Estimated by a model fitted to DFT

1. SiC [F-43m], Fe migration by the vacancy mechanism, 3C, on C's site, paired with a vacancy of C, charge +3: surrogate r2SCAN migration enthalpy 5.72 eV
2. ZrO2 [P21/c], Mo migration by the interstitial mechanism, monoclinic, charge +6: ML-r2SCAN diffusion barrier 2.22 eV
3. Al2O3 [R-3c], Ba migration by the vacancy mechanism, corundum, on Al's site, paired with a vacancy of Al, charge -4: estimated HSE06 long-range migration barrier 2.64 eV